A fitted model's guesses for possibly hypothetical materials (not simulated directly):

When the (10-11) facet of trigonal ZnIn5N6 (P31m) is calculated with ML-BEEF-vdW, on RPBE's structures, the E_ads(S) from BEEF-vdW is -1.0 eV.
When the (001) facet of tetragonal Co3RuB5 (I41/amd) is calculated with ML-r2SCAN, the DFT-r2SCAN adsorption energy of atomic hydrogen is -0.3 eV.
We ran ML-RPBE on the (201) surface of YMg6 (P4/nbm) and found that its O adsorption energy (RPBE) is -2.5 eV.
When the (10-14) facet of rhombohedral ZrNbC2 (R-3m) is calculated with ML-r2SCAN, the DFT-r2SCAN adsorption energy of atomic hydrogen is -0.1 eV.
We ran ML-RPBE on the (103) facet of tetragonal LiAg (I41/amd) and found that its H adsorption energy (RPBE) is 0.0 eV.
When the (001) facet of orthorhombic Fe8AuB8 (Pmmn) is calculated with ML-r2SCAN, the OH adsorption energy using the regularized-restored SCAN (r²SCAN) functional is 0.0 eV.
When the (111) facet of orthorhombic CuPtBiTe2 (Cmc21) is calculated with an ML model of the study of adsorption in HSE06+D4 (starting from r²SCAN+rVV10's structures), the E_ads of CO (HSE06+D4) is -1.2 eV.
We ran ML-RPBE on the (110) facet of tetragonal BeSiAs2 (I-42d) and found that its CO adsorption energy (RPBE) is -0.5 eV.